# Machine-learning estimates for real and hypothetical materials (not first-principles results)

Calculations on As6Ba2Co2LaMnRu3 [P6_3mc, hexagonal] with ML-r2SCAN meta-GGA yield a C44 of 43.5 GPa.

Calculations on Au3Ga7Y [R-3c, rhombohedral] with ML-r2SCAN meta-GGA yield a C44 of 51.5 GPa.

Calculations on AgCrPdSr2 [P2_1/m, monoclinic] with ML-r2SCAN meta-GGA yield a C44 of 21.2 GPa.

Calculations on ClScSe [Cc, monoclinic] with ML-r2SCAN+rVV10 yield a C44 of 12.7 GPa.

Calculations on Sc4Zr5 [P6/mmm] with ML-r2SCAN meta-GGA yield a C44 of 42.3 GPa.

Calculations on Au3La2NiSb4 [P4mm, tetragonal] with ML-r2SCAN meta-GGA yield a C44 of 25.1 GPa.

With ML-r2SCAN meta-GGA, we obtain for CaV2C3 [Immm] a C44 of 98.3 GPa.

Calculations on Co2Ga8N [C2/m, monoclinic] with ML-r2SCAN meta-GGA yield a C44 of 49.3 GPa.

With ML-r2SCAN meta-GGA, we obtain for GaMnNi6 [P4/mmm, tetragonal] a C44 of 136.1 GPa.

With ML-r2SCAN+rVV10, we obtain for Sb6Sn5TeZn4 [F-43m, cubic] a C44 of 27.5 GPa.

Calculations on GaCo7 [F-43m] with ML-r2SCAN meta-GGA yield a C44 of 126.9 GPa.

Calculations on C3STi4 [Pm-3m, cubic] with ML-r2SCAN meta-GGA yield a C44 of 162.7 GPa.

Calculations on Bi6Ge2Sr5 [Pbam, orthorhombic] with ML-r2SCAN+rVV10 yield a C44 of 17.5 GPa.

Calculations on MnNb2Te6 [C2/m, monoclinic] with ML-r2SCAN+rVV10 yield a C44 of 27.8 GPa.

With ML-r2SCAN meta-GGA, we obtain for Ba4Ge4InNi2 [C2/m, monoclinic] a C44 of 24.1 GPa.

Calculations on AgIn2Te3 [Imm2] with ML-r2SCAN+rVV10 yield a C44 of 13.1 GPa.

Calculations on CGdSc2 [P4_2/m, tetragonal] with ML-r2SCAN meta-GGA yield a C44 of 35.3 GPa.

Calculations on Al2Fe3Mo2Sc8Zn3 [C2/m, monoclinic] with ML-r2SCAN meta-GGA yield a C44 of 47.8 GPa.

Calculations on Sr7CaCu8Ge8 [Imm2] with ML-r2SCAN meta-GGA yield a C44 of 30.5 GPa.

Calculations on Pd5TeY [P4/mmm, tetragonal] with ML-r2SCAN meta-GGA yield a C44 of 43.7 GPa.

With ML-r2SCAN meta-GGA, we obtain for La5Pt3RuSrZr6 [Cm, monoclinic] a C44 of 26.0 GPa.

With ML-r2SCAN meta-GGA, we obtain for NaTl-type InNa a C44 of 23.4 GPa.

Calculations on Ir4Mg3Ta7 [Cmmm, orthorhombic] with ML-r2SCAN meta-GGA yield a C44 of 79.8 GPa.

Calculations on NASICON-type NaO12P3Sn2 [R-3, rhombohedral] with ML-r2SCAN meta-GGA yield a C44 of 54.8 GPa.